Calculated results with some random noise added

zirconium oxide (ZrO2) (P21/c), migration of the Al interstitial, monoclinic, q=+3 / approximate DFT-r2SCAN / migration barrier in the (1 0 0) plane 2.25 eV
SiC (F-43m), Ge migration by the interstitial mechanism, 3C, charge +4 / approximate DFT-r2SCAN / Em (3D) 4.35 eV